Machine-learning estimates, not calculations

ML-estimated r2SCAN+rVV10 run on Fm-3m Co2FeAl(110) on P-62m Pd2Ge(10-10) finished: work of separation W_sep = 3.41 J/m²
ML-estimated r2SCAN+rVV10 run on P-31c Ti3O(10-10) on Fm-3m Ag(111) finished: work of separation W_sep = 2.37 J/m²
ML-estimated r2SCAN+rVV10 run on monoclinic ZrS₃(001) with a cubic K(110) overlayer (remark: this method failed a lab check: work of separation) finished: work of separation W_sep = 1.11 J/m²
ML-estimated r2SCAN+rVV10 run on Pm-3m AuZn(110) on I-42m Cu2CdGeTe4(110) (remark: this method failed a lab check: work of separation) finished: work of separation W_sep = 0.95 J/m²